Estimated by a model fitted to DFT

Formula; Method; Separation work [J m⁻²]
P42/mnm SnO2(101) on P-3m1 CaMg2Sb2(10-11); surrogate r2SCAN+rVV10; 1.41